Surrogate-model predictions

Lu$_2$Ti$_2$O$_7$(110)/BaTe$_2$(112); ML-r²SCAN+rVV10; work of interfacial separation 0.7 J/m2
I4/mmm TiGa3(112) on Pm-3m PrMg(110); ML-r²SCAN+rVV10; work of interfacial separation 2.3 J/m2
Co$_2$Si(001)/VTc(111); ML-r²SCAN+rVV10; work of interfacial separation 5.2 J/m2
PdSi(111)/Cu(110); ML-r²SCAN+rVV10; work of interfacial separation 2.9 J/m2
V$_3$Si(110)/Ni$_3$Si(100); ML-r²SCAN+rVV10; work of interfacial separation 5.1 J/m2
MnTe(10$\bar{1}$0)/Sr$_2$NBr(0001); ML-r²SCAN+rVV10; work of interfacial separation 0.8 J/m2
Pt$_5$Se$_4$(001)/cubic GaN(100); ML-r²SCAN+rVV10 (remark: this method failed a lab check: work of separation); work of interfacial separation 2 J/m2
Sc$_3$InN(110)/RuTe$_2$(100); ML-r²SCAN+rVV10 (remark: this method failed a lab check: work of separation); work of interfacial separation 2.4 J/m2